These calculated values have been blurred a little, so none is exact.

The predicted maximum saddle-point energy of jumps in which the solute moves for Cl migration by the vacancy mechanism in GeO2 (P3121, α-quartz, on O's site, paired with a vacancy of O, charge +1), using approximate r2SCAN meta-GGA, is about 3.39 eV.
The entry for diffusion of interstitial S in tetragonal strontium titanate (neutral) records the approximate r2SCAN meta-GGA migration barrier for 3D diffusion as 1.13 eV.
The predicted (2+/+) double donor level above the valence band for Zr-site Si paired with a native O interstitial in baddeleyite (zirconia) (remark: the host may rearrange around Si_Zr–O_i(+2)), using approximate PBE0, is about 0.98 eV.
Using approximate r2SCAN meta-GGA, we find that the strongest segregation energy for Co dissolved in Pt at 850 K is about 0.05 eV.
What does approximate r2SCAN meta-GGA give for the migration barrier within the (0 0 1) plane of diffusion of interstitial K in rhombohedral yttrium oxyfluoride (+1 charge state)? 2.1 eV.
If you need the unrelaxed work of separation W_sep for the As(01-12)/1L-MoSe2 junction, approximate r²SCAN+rVV10 gives 0.2 J/m².
The (+/0) donor level above the valence band for Be on Al's site next to Mg on Al's site in wurtzite AlN (P63mc), according to approximate r2SCAN meta-GGA, is -0.65 eV.
Property: barrier height ΦBp; system: VNi2Ga on InP(001) (remark: this method failed its lab check); approximate r²SCAN with HSE06 band edges value: about 1.34 eV.
Density functional theory with approximate dielectric-dependent hybrid + SOC puts the valence band offset Ev(KNbO3) − Ev(Sr0.5Pb0.5TiO3) for KNbO3/Sr0.5Pb0.5TiO3, coherently strained to (001)-oriented SrTiO3 at about -1.11 eV.
Based on approximate r2SCAN meta-GGA, the maximum saddle-point energy of jumps in which the solute moves for diffusion of the Al_Zn-V_Zn complex in zinc-blende ZnS (-1 charge state) is estimated at about 1.29 eV.
The predicted monovacancy formation energy for diffusion of the Pt_W-V_W complex in bcc tungsten, using approximate r2SCAN meta-GGA, is about 3.55 eV.
When a substitutional Be dopant paired with a native C interstitial in diamond (carbon) (remark: Be_C–C_i(0) has rearranged away from the named sites) is treated with approximate HSE06 hybrid DFT, the association energy (energy released on pairing) for neutral defects is about 6.0 eV.
Our approximate HSE06 hybrid DFT estimate of the interface segregation energy with respect to a bulk-like site in GaN for oxygen substituted for nitrogen at the interface of In0.25Ga0.75N grown on GaN(0001) (2.85×10¹⁴ atoms/cm²) is about -0.49 eV.
We consider Si0.5Ge0.5 on (110) Si with N substitution for either Ge or Si at the interface (1.19×10¹⁴ atoms/cm²) (remark: another sort of site lies lower; the alloy is an ordered stand-in), for which the approximate r2SCAN meta-GGA dopant segregation energy (interface minus Si bulk) is about -0.11 eV.
We report the approximate HSE06 + SOC valence band offset Ev(GaAs) − Ev(In0.5625Al0.3125Ga0.125P) for GaAs/In0.5625Al0.3125Ga0.125P, coherently strained to (001)-oriented GaAs as about 0.7 eV.
Question: For diffusion of interstitial C in cuprite cuprous oxide (neutral) (remark: In r2SCAN the search met a form with two or more host atoms on other elements' sites, 1.3 eV under the path's top), what is the migration barrier for 3D diffusion in approximate r2SCAN meta-GGA? Answer: 1.42 eV.
The interface separation energy that approximate r²SCAN+rVV10 assigns to a Cu2ZnGeS4(110)/RbDyO2(10-14) junction is about 0.47 J/m².
